Neural-network predictions for possibly hypothetical materials

Q: What does ML-r²SCAN give for melt-quenched amorphous MgSiON (22.4 at.% Mg, 19.9 at.% Si, 48.4 at.% O and 9.2 at.% N) (remark: a learned potential made the glass)?
A: The E_form is -2.60 eV per atom.

Q: What does ML-r²SCAN give for InRuO [Cmcm]?
A: The predicted energy gap is 0.00 eV.

Task: estimate the ML-r2SCAN+D3 result for melt-quenched amorphous S-Se-Ge (40 at.% Se and 15 at.% Ge, balance S) (remark: a learned potential made the glass).
Answer: E_form -0.05 eV per atom

Task: estimate the ML-r²SCAN result for hexagonal intermetallic MgAl4Zn6Fe4 [P63/mmc].
Answer: rigidity modulus 57 GPa